TaAu3Mn4 (P4/mmm, tetragonal) / ML-DFT-r2SCAN / cohesive energy: 4.1 eV per atom
Ba7V14ZnCu7O50 (I-4, tetragonal) / ML-r²SCAN+rVV10 / cohesive energy: 5.8 eV per atom
S2N3 (C2/m, monoclinic) / ML-DFT-r2SCAN / cohesive energy: 3.5 eV per atom
La2GaSi2 (C2/m, monoclinic) / ML-DFT-r2SCAN / cohesive energy: 4.8 eV per atom
RaHf3Mn4Se11 (P63/mmc, hexagonal) / ML-r²SCAN+rVV10 / cohesive energy: 4.8 eV per atom
BiSc3Te6 (Pm, monoclinic) / ML-r²SCAN+rVV10 / cohesive energy: 4.1 eV per atom
HfPd6Bi (Amm2, orthorhombic) / ML-DFT-r2SCAN / cohesive energy: 4.7 eV per atom
TiInO4 (P21/c) / ML-DFT-r2SCAN / cohesive energy: 5.4 eV per atom
Co10Al3B8 (Ibam, orthorhombic) / ML-DFT-r2SCAN / cohesive energy: 5.4 eV per atom
TiTe7Se8O32 (P1, triclinic) / ML-DFT-r2SCAN / cohesive energy: 3.7 eV per atom
Co3Be2P2 (R3m, rhombohedral) / ML-DFT-r2SCAN / cohesive energy: 4.4 eV per atom
Rb2TbYTe4 (P-3m1, trigonal) / ML-r²SCAN+rVV10 / cohesive energy: 4.2 eV per atom
YFe7 (Immm) / ML-DFT-r2SCAN / cohesive energy: 4.6 eV per atom
GaOGe (Pmmn, orthorhombic) / ML-r²SCAN+rVV10 / cohesive energy: 4.3 eV per atom
Ba2SrMg4Zn2Cu10 (Immm, orthorhombic) / ML-DFT-r2SCAN / cohesive energy: 2.9 eV per atom
Ti4ZrAlO (Cmcm, orthorhombic) / ML-DFT-r2SCAN / cohesive energy: 5.4 eV per atom
Hf4BeN2 (Cmcm, orthorhombic) / ML-DFT-r2SCAN / cohesive energy: 6.8 eV per atom
SrSc2S4 (Cmc21, orthorhombic) / ML-DFT-r2SCAN / cohesive energy: 5.4 eV per atom
Hg4TePoO2 (I-42m, tetragonal) / ML-r²SCAN+rVV10 / cohesive energy: 2.0 eV per atom
Ba6Sc2TiCr2Co4 (R3m, rhombohedral) / ML-DFT-r2SCAN / cohesive energy: 3.3 eV per atom
MgAg5Ga2 (I4/mmm, tetragonal) / ML-DFT-r2SCAN / cohesive energy: 2.7 eV per atom
ordered CaSi0.25Sn0.5Ge0.25N2 (I-4, tetragonal) / ML-DFT-r2SCAN / cohesive energy: 4.7 eV per atom
Sc4MnBe2As3Pd (Cm, monoclinic) / ML-DFT-r2SCAN / cohesive energy: 4.5 eV per atom
HfZrIn2SbAsS10 (P3m1, trigonal) / ML-r²SCAN+rVV10 / cohesive energy: 4.3 eV per atom
BaTeO2(SO4) (P21) / ML-r²SCAN+rVV10 / cohesive energy: 4.7 eV per atom
C15H9FeO2 (P-1, triclinic) / ML-r²SCAN+rVV10 / cohesive energy: 5.5 eV per atom
TaPO5 (Cmcm, orthorhombic) / ML-DFT-r2SCAN / cohesive energy: 6.4 eV per atom
GaNi7BiMoPd4 (C2, monoclinic) / ML-DFT-r2SCAN / cohesive energy: 4.3 eV per atom
YLu7Ge8Ir16C8 (Cmcm, orthorhombic) / ML-DFT-r2SCAN / cohesive energy: 6.7 eV per atom
LaCr4S8 (R-3m, rhombohedral) / ML-DFT-r2SCAN / cohesive energy: 4.4 eV per atom
Sc2Ni12P7 (P-6, hexagonal) / ML-DFT-r2SCAN / cohesive energy: 4.9 eV per atom
Li2CdPbS4 (C2221, orthorhombic) / ML-r²SCAN+rVV10 / cohesive energy: 3.3 eV per atom